These calculated values have been blurred a little, so none is exact.

For the interface of In0.25Ga0.75As on GaAs(001), the approximate HSE06 valence band offset Ev(In0.25Ga0.75As) − Ev(GaAs) is 0.2 eV.
Next is a defect pair of Sb on the Si site and Ga on the Si site in zinc blende Si0.5Ge0.5 (chemically ordered alloy), where approximate HSE06 puts the E_bind (positive means attraction) for neutral pair from neutral constituents at 1.5 eV.
Entry for Cu alloyed with H (T = 850 K): approximate r2SCAN segregation energy at the most favorable site = about -0.39 eV.
Applied to the 2D heterostructure TeO2/MoTe2 (remark: this method failed a lab check: barrier for holes), approximate r2SCAN+rVV10 with HSE06 band edges gives the valence band offset Ev(MoTe2) − Ev(TeO2) as about 1.42 eV.
Note that the approximate r2SCAN migration barrier within the (0 0 1) plane for F_i migration in beryllium oxide (BeO) (P63mc, #186, wurtzite, singly negative) is 0.4 eV.
Note on V on N-terminated diamond (110) (remark: this method failed its lab check): p-type barrier height with approximate r2SCAN with HSE06 band edges is about 2.53 eV.
Based on approximate HSE06, the segregation energy from bulk Ge for the Ge/Si(110) heterostructure with an interfacial Ge or Si atom replaced by Zn (impurity sheet density 1.59×10¹⁴ cm⁻²) is estimated at 0.19 eV.
If you need the upper limit on E_mig for 3D diffusion for Fe_i migration in SiC (P63mc, #186, 4H, net charge 0, unpaired electrons: 2), approximate r2SCAN gives about 2.56 eV.
Our approximate r2SCAN estimate of the substitutional impurity energy on the silicon site in the second atomic plane of Si0.5Ge0.5, referenced to the principal interface site for B_Ge or B_Si at the Si0.5Ge0.5/Ge(001) heterointerface (impurity sheet density 1.55×10¹⁴ cm⁻²) (remark: the alloy is an ordered stand-in) is 0.0 eV.
With approximate HSE06, the E_bind (positive means attraction) for n-type limit, EF = Ec for a defect pair of K at an interstitial site and B on the Si site in α-quartz SiO2 (remark: the host may rearrange around B_Si–K_i(-2); some electrons of B_Si–K_i(-2) may be the host's own; the host may rearrange around K_i(-1)) is about -0.59 eV.
In approximate PBE0, the (6+/4+) charge transition level above the VBM associated with a defect pair of N on the O site and Li on the Zn site in indium gallium zinc oxide (InGaZnO4) (P2/m, #10, chemically ordered alloy) (remark: the host may rearrange around Li_Zn–N_O(+6); Li_Zn–N_O(+6) may not be converged; Li_Zn–N_O(+4) has rearranged away from the named sites; Li_Zn–N_O(+4) may not be converged) is 0.9 eV.
With exchange and correlation described by approximate r2SCAN, the lowest calculated energy vs. the NN pair (charge +2, separation 4.2 Å) for a defect pair of Hf on the Al site and F on the O site in theta-Al2O3 is -0.5 eV.
Here the segregation energy from bulk Al0.25Ga0.75As for O in place of As at the interface of Al0.25Ga0.75As on GaAs(001) (0.78×10¹⁴ per cm²) is given by approximate r2SCAN as 0.0 eV.
Turning to Sn in place of Ge or Si at the interface of Ge on Si(110) (0.8×10¹⁴ per cm²), the approximate r2SCAN segregation energy from bulk Si amounts to 0.1 eV.
The conduction band offset Ec(LaGa0.5Y0.5O3) − Ec(PbSnO3) that approximate dielectric-dependent hybrid + SOC assigns to the PbSnO3/LaGaxY1−xO3 (x = 0.5) heterojunction, (001) orientation, at the in-plane lattice constant of PbSnO3 (remark: this method failed a lab check: barrier for electrons) is 3.14 eV.
